Surrogate-model predictions

film of HfH2(112) [I4/mmm] on HfB2(10-11) [P6/mmm]
functional: ML-estimated r²SCAN+rVV10
work of interfacial separation: 2.59 J m⁻²

film of Ca(110) [Fm-3m] on ZrTe2(0001) [P-3m1]
functional: ML-estimated r²SCAN+rVV10
work of interfacial separation: 1.41 J m⁻²

film of V3S(100) [I-42m] on Nb3B4(001) [Immm]
functional: ML-estimated r²SCAN+rVV10
work of interfacial separation: 4.7 J m⁻²

film of BaZnO2(01-12) [P3_121] on NaBr(100) [Fm-3m]
functional: ML-estimated r²SCAN+rVV10
work of interfacial separation: 0.7 J m⁻²

Cmce KO(110) on Pbam PbZrO3(100)
functional: ML-estimated r²SCAN+rVV10
work of interfacial separation: 0.95 J m⁻²

film of Sb2TeSe2(0001) [R3m] on Pd3P2S8(0001) [P-3m1]
functional: ML-estimated r²SCAN+rVV10
work of interfacial separation: 0.16 J m⁻²

film of Fe2B(101) [I4/mcm] on LaBi(100) [Fm-3m]
functional: ML-estimated r²SCAN+rVV10
work of interfacial separation: 1.69 J m⁻²

K(110) on PdSi(111) (MnP structure)
functional: ML-estimated r²SCAN+rVV10
remark: this method has passed no lab check, and failed one on pairs that react
work of separation (WoS): 1.26 J m⁻²

film of Ni3Se2(01-12) [R32] on ZrCoBi(110) [F-43m]
functional: ML-estimated r²SCAN+rVV10
remark: this method failed a lab check: work of separation
work of interfacial separation: 2.14 J m⁻²

film of C(0001) [P6_3/mmc] on CsO(010) [Immm]
functional: ML-estimated r²SCAN+rVV10
remark: this method failed a lab check: work of separation
work of interfacial separation: 0.38 J m⁻²

Zr(0001) on an Y-ended YB2(0001) (aluminium diboride type) substrate
functional: ML-estimated r²SCAN+rVV10
remark: this method has passed no lab check, and failed one on pairs that react
work of separation (WoS): 2.51 J m⁻²

I4/mmm TiH2(112) on Pm-3m TiIr3(110)
functional: ML-estimated r²SCAN+rVV10
work of interfacial separation: 3.96 J m⁻²

film of Rh(100) [Fm-3m] on ZnV2O6(201) [C2/m]
functional: ML-estimated r²SCAN+rVV10
remark: this method failed a lab check: work of separation
work of interfacial separation: 1.75 J m⁻²

Fm-3m VH2(111) on Fddd Ag2SeO4(001)
functional: ML-estimated r²SCAN+rVV10
remark: this method failed a lab check: work of separation
work of interfacial separation: 1.44 J m⁻²

Pt(111) on a HfN(001) (rock salt type) substrate
functional: ML-estimated r²SCAN+rVV10
remark: this method has passed no lab check, and failed one on pairs that react
work of separation (WoS): 4.55 J m⁻²

film of V3Sb(111) [Pm-3n] on RbSmS2(0001) [R-3m]
functional: ML-estimated r²SCAN+rVV10
remark: this method failed a lab check: work of separation
work of interfacial separation: 0.39 J m⁻²